Estimates for ideal, clean interfaces

* TiN(100)/BiTi$_{8}$O$_{7}$(010) interface: ML-estimated r2SCAN+rVV10 ideal work of separation 2.05 J/m2
* P6/mmm MgB2(10-11) on Fdd2 Ba3P4(100): ML-estimated r2SCAN+rVV10 (remark: this method failed a lab check: work of separation) ideal work of separation 1.29 J/m2
* Cmcm YGe3(010) on P21/m Bi2In4S9(100): ML-estimated r2SCAN+rVV10 (remark: this method failed a lab check: work of separation) ideal work of separation 1.44 J/m2
* R-3m Ca2PI(10-14) on Pa-3 MgSe2(110): ML-estimated r2SCAN+rVV10 ideal work of separation 0.95 J/m2
* Au(111)/Nb$_{5}$Se$_{4}$(110) interface: ML-estimated r2SCAN+rVV10 ideal work of separation 1.38 J/m2
* Pm-3n V3Sn(111) on P42/nmc ZrO2(101): ML-estimated r2SCAN+rVV10 (remark: this method failed a lab check: work of separation) ideal work of separation 2.24 J/m2
* I41/amd ScVO4(100) on Fm-3m CaF2(111): ML-estimated r2SCAN+rVV10 ideal work of separation 0.81 J/m2
* La(001)–MgTiO$_{3}$(0001) interface: ML-estimated r2SCAN+rVV10 (remark: this method failed a lab check: a work of adhesion's change between two substrates) ideal work of separation 1.41 J/m2
* R-3m TlBiS2(10-14) on R-3m RbTbS2(10-14): ML-estimated r2SCAN+rVV10 ideal work of separation 0.9 J/m2
* NbB$_{2}$(0001)/Si$_{2}$N$_{2}$O(100) interface: ML-estimated r2SCAN+rVV10 (remark: this method failed a lab check: work of separation) ideal work of separation 3.49 J/m2
* PtO$_{2}$(110)/BaHCl(001) interface: ML-estimated r2SCAN+rVV10 ideal work of separation 0.96 J/m2
* Al(001) on Sr-ended SrVO3(001) (cubic perovskite structure): ML-estimated r2SCAN+rVV10 (remark: this method has passed no lab check, and failed one on pairs that react) ideal work of separation 0.77 J/m2